Predictions of a model fitted to DFT for materials that may not exist (not first-principles results)

According to ML-r2SCAN+rVV10, Pd(001) on TeO2(101) (paratellurite structure) (remark: this method failed a lab check) has an interface separation energy of 1.0 J/m2.

According to ML-r2SCAN+rVV10, CuAu(101) on top of ZrO2(111) (baddeleyite type) (remark: this method failed a lab check) has an interface separation energy of 0.8 J/m2.

According to ML-r2SCAN+rVV10, Ir(111) on top of anti-CdI2-type Nb2C(01−11) (remark: this method failed a lab check) has an interface separation energy of 4.8 J/m2.

According to ML-r2SCAN+rVV10, Pb(111) on Ta2O5(110) (B-type pentoxide structure) (remark: this method failed a lab check) has an interface separation energy of 0.6 J/m2.

At the ML-r2SCAN+rVV10 level, Pd(001) on top of WC-terminated ζ-Fe2N-type W2C(110) (remark: this method failed a lab check) shows an interface separation energy of 4.4 J/m2.

At the ML-r2SCAN+rVV10 level, NiAl(110) on top of TiO2(110) (brookite type) (remark: this method failed a lab check) shows an interface separation energy of 1.0 J/m2.

According to ML-r2SCAN+rVV10, Ag(001) on top of Si-terminated FeSi-type CoSi(111) (remark: this method failed a lab check) has an interface separation energy of 2.3 J/m2.

According to ML-r2SCAN+rVV10, Rh(111) on top of Sr-terminated cubic perovskite-type SrMoO3(001) (remark: this method failed a lab check) has an interface separation energy of 1.6 J/m2.